Surrogate-model predictions

Calculations on orthorhombic VB(010) grown on B1 MgO(100) with ML-r2SCAN+rVV10 (remark: this method failed a lab check: work of separation) yield a work of separation of 3.13 J/m^2.
With ML-r2SCAN+rVV10, we obtain for cubic RuAl(111) grown on monoclinic TaTe2(20-1) a work of separation of 1.92 J/m^2.
With ML-r2SCAN+rVV10, we obtain for NaCl-type ThP(100) grown on tetragonal Fe2B(001) a work of separation of 2.91 J/m^2.
With ML-r2SCAN+rVV10, we obtain for cubic LiCl(100) grown on orthorhombic Sr3GeO(010) a work of separation of 0.69 J/m^2.